ML-HSE06 gives lutetium lithium fluoride (LiLuF<sub>4</sub>) (Pnma) an estimated energy gap of 9.96 eV. ML-GW (G0W0 from r2SCAN) predicts that CsBaTaSe<sub>4</sub> (P2<sub>1</sub>/m) has an estimated energy gap of 3.77 eV. ML-HSE06 predicts that LiTl<sub>2</sub>CuTe<sub>4</sub> (I-4) has an estimated energy gap of 0.65 eV. ML-HSE06 gives Sr<sub>10</sub>Zn<sub>5</sub>W<sub>3</sub>Mo<sub>2</sub>O<sub>30</sub> (I4/m) an estimated energy gap of 3.54 eV. ML-PBE0 gives Mg<sub>4</sub>Sn<sub>3</sub>MoP<sub>16</sub>O<sub>48</sub> (P1) an estimated energy gap of 3.99 eV. ML-DD-RSH-CAM with spin-orbit coupling predicts that Cd<sub>2</sub>AsInTe<sub>4</sub> (I-4) has an estimated energy gap of 1.08 eV. ML-HSE06 gives Sc<sub>2</sub>Pt<sub>2</sub>Al<sub>3</sub>Ge (Cm) an estimated energy gap of 0.00 eV. ML-HSE06 gives BaDySc<sub>6</sub>CuTe<sub>12</sub> (Cmcm) (remark: 4f levels left out) an estimated energy gap of 0.79 eV.